Within ML-r2SCAN+rVV10 and r2SCAN, Hg2Zn3S5 [C2] is found to have a largest squared electromechanical coupling factor for thickness-shear vibration of 3.7 %.
Within ML-DFT (r2SCAN), ScTiSe3 [P-6c2] is found to have a density of states at the Fermi energy of 0.229 per eV per atom.
Nd5CuP3 [P63/mcm] was studied in ML-r2SCAN+rVV10, where its shear wave velocity equals 2.30 km s⁻¹.
KLaZrO4 [I4mm] was studied in ML-r2SCAN shifted to the HSE06 gap, where its lowest photon energy with direct absorption coefficient α_dir ≥ 1 μm⁻¹ equals 5.45 eV.